{"compound": "amorphous La0.59Ta0.41O1.91", "method": "ML-r2SCAN+rVV10", "remark": "a learned potential made the glass", "elastic modulus (E) [GPa]": 85}
{"compound": "Ba0.5Pb0.5Hf0.75Ti0.25O3/Ba0.5Pb0.5Sn0.25Ti0.75O3 interface grown on Ba0.5Pb0.5Zr0.5Ge0.5O3(001)", "method": "an ML model of a dielectric-dependent hybrid + SOC", "remark": "this method failed a lab check", "ΔEv (first layer relative to the second layer) [eV]": 0.08}
{"compound": "triclinic B12Ba8Ho10O41", "space_group": "No. 2", "system": "(001) surface, from the bulk band edges", "method": "ML-DFT (r2SCAN)", "remark": "4f levels left out", "ionization potential (IP) [eV]": 4.94}
{"compound": "monoclinic CdCu2Se3TeTi", "space_group": "No. 8", "system": "Cu_i migration, ion charge: 1, path: the easiest", "method": "ML-r2SCAN on a learned potential's paths", "migration barrier [eV]": 0.14}
{"compound": "triclinic Ba2CInO7Sc", "space_group": "No. 1", "method": "ML-DFT (r2SCAN)", "remark": "without LO-TO splitting", "highest phonon wavenumber at q = 0 (without LO–TO splitting) [cm⁻¹]": 1263}
{"compound": "monoclinic MgS3Sn", "space_group": "No. 12", "system": "(001) surface", "method": "ML-r2SCAN+rVV10", "specific surface energy [J/m2]": 0.21}
{"compound": "Au3Zn deposited on amorphous ZrO2", "method": "ML-DFT (r2SCAN)", "remark": "a learned potential made the glass; this method failed a lab check", "effective metal work function [eV]": 4.37}
{"compound": "amorphous C45La29Si26 oxide", "method": "ML-r2SCAN+rVV10", "remark": "a learned potential made the glass", "density ρ [g cm⁻³]": 4.09}
{"compound": "crystalline Zr3Nb deposited on amorphous HfSiO4", "method": "ML-DFT (r2SCAN)", "remark": "a learned potential made the glass; this method failed a lab check", "effective metal work function [eV]": 3.93}
{"compound": "rhombohedral AlB3O9Sr3", "space_group": "No. 148", "method": "ML-DFT (r2SCAN)", "G-modulus [GPa]": 59}
{"compound": "hexagonal Ga3Sr", "space_group": "No. 194", "method": "ML-DFT (r2SCAN)", "intraband plasma frequency [eV]": 4.72}
{"compound": "rhombohedral AsLa2Te", "space_group": "No. 166", "system": "pair of La_As and As_La antisite defects, charge: 0", "method": "ML-r2SCAN+rVV10", "close anti-site pair energy [eV]": 6.63}
{"compound": "orthorhombic C9Hf5Sc5Y4Zn", "space_group": "No. 38", "method": "ML-DFT (r2SCAN)", "G-modulus [GPa]": 79}
{"compound": "GaAs0.8125P0.1875/Al0.3125Ga0.6875As interface grown on In0.3125Ga0.6875As(001)", "method": "ML-HSE06 + SOC", "remark": "this method failed a lab check", "ΔEv (first layer relative to the second layer) [eV]": 0.15}
{"compound": "tetragonal lutetium vanadate (LuVO4)", "space_group": "No. 141", "system": "Sn atom occupying a Lu lattice site", "method": "ML-r2SCAN with HSE06 band edges", "remark": "further charges may be stable", "(0/-) charge transition level above the VBM [eV]": 3.77}
{"compound": "orthorhombic BaIn2O8Os", "space_group": "No. 62", "method": "ML-r2SCAN+rVV10", "electron effective mass m* [m₀]": 1.78}